The point defect Vac_In in In2TeSe (No. 187) was studied in ML-HSE06 (remark: further charges may be stable), where its transition level below conduction band (0/-1) equals 0.64 eV.